Pd (palladium), W as a dilute alloying solute | ML-r2SCAN | heat of solution from its element: -0.84 eV
Ni (nickel) (space group P6₃/mmc, No. 194), Cu as a dilute alloying solute | ML-r2SCAN | heat of solution from its element: 0.14 eV
Al (aluminum) (space group Im3̄m, No. 229), Nb as a dilute alloying solute | ML-r2SCAN | heat of solution from its element: -0.98 eV